Estimates, from a fitted model

# ML-estimated Young modulus [GPa]; ML-estimated room-temperature thermal conductivity [W m⁻¹ K⁻¹]; ML-estimated Debye temperature [K]
HfGe2N4 | 235, 8.3, 490
scandium titanium oxide (Sc2Ti2O7) | 258, 3.24, 660
aluminum monoselenide | 45.1, 14.3, 240
titanium vanadium carbide (Ti0.8V0.2C) | 471, 31.6, 910
cubic YTi2 intermetallic [Fd-3m] | 74, 10.9, 290
europium magnesium germanide (EuMgGe) | 81, 2.45, 270
tantalum nickel carbide (Ta0.99Ni0.01C0.994) | 501, 51, 590
Ce2Si3 | 123, 4.28, 330
tetragonal tantalum niobium silicide (Ta4.2Nb0.8Si3) [I4/mcm] | 320, 18.6, 410
strontium tantalum phosphide (Sr2TaP3) | 69, 2.16, 260
Ti1.8AlS1.2CN | 264, 9.3, 640
lithium iridium silicide (Li15.72Ir0.7Si4) | 58, 2.93, 460
cubic Pd0.9Cu0.1 intermetallic [Fm-3m] | 145, 74, 290
Sr0.74Sn0.26Se [Fm-3m] | 67, 1.33, 230
Fe2Sc0.83Gd0.17 intermetallic | 146, 14.0, 390
Nd2Fe12.95Cr4.05 intermetallic | 146, 7.2, 350
Fe3.1Ge0.9N0.95 | 216, 7.7, 410
Zr2.12Ni2Sn0.88 | 181, 13.0, 350
Ti0.84Nb0.135V0.015Cr2.01 intermetallic | 203, 31.2, 510
Ni13Zn126 intermetallic | 121, 60, 330
Ga0.97Ge0.03N | 280, 63, 630
titanium vanadium nitride (Ti0.4V0.6N) | 376, 17.8, 770
iron gold boride (Fe2AuB4) | 275, 16.0, 510
ditungsten nitride | 385, 28.5, 410